At the ML model of the study of a defect (r2SCAN+rVV10, against HSE06's band edges, with one trapped carrier's self-interaction removed) level, a substitutional phosphorus impurity at the selenium site in Cs3La3HgCd2Se9 (#63) (remark: further charges may be stable) shows a defect formation energy (DFE) with E_F at the center of the band gap, under defect-favoring growth conditions of 1.83 eV. At the ML-r2SCAN with HSE06 band edges level, a substitutional tin impurity at the nitrogen site in SrSi7N10 (#7) (optimal growth conditions for forming the defect) (remark: further charges may be stable) shows an energy of defect formation with the Fermi level at the gap centre of 4.41 eV. At the ML model of the study of a defect (r2SCAN+rVV10, against HSE06's band edges) level, hydrogen at an interstitial site in Mg4BeSe5 (#82) (remark: further charges may be stable) shows a defect formation energy (DFE) with E_F at the center of the band gap, under defect-favoring growth conditions of 1.92 eV. According to ML-r2SCAN+rVV10 with HSE06 band edges, Te vacancy in Pr4Te3S4 (C2/m) (in the growth that favours it most) (remark: further charges may be stable) has an energy of defect formation with the Fermi level at the gap centre of 0.68 eV. According to ML-r2SCAN with HSE06 band edges, P on Si's site in Ca2Si (Pnma) (in the growth that favours it most) (remark: further charges may be stable) has an energy of defect formation with the Fermi level at the gap centre of 0.04 eV. According to ML-r2SCAN with HSE06 band edges, a substitutional lanthanum impurity at the strontium site in strontium molybdate(VI) (SrMoO4) (#14) (optimal growth conditions for forming the defect) (remark: further charges may be stable) has an energy of defect formation with the Fermi level at the gap centre of -1.03 eV. According to ML-r2SCAN with HSE06 band edges, a substitutional aluminum impurity at the zinc site in MgZnS2 (#115) (optimal growth conditions for forming the defect) (remark: further charges may be stable) has an energy of defect formation with the Fermi level at the gap centre of -0.58 eV. According to an ML model of the study of a defect (r2SCAN, against HSE06's band edges), copper at an interstitial site in PtSi64 (#166) (remark: further charges may be stable) has a defect formation energy (DFE) with E_F at the center of the band gap, under defect-favoring growth conditions of 1.24 eV.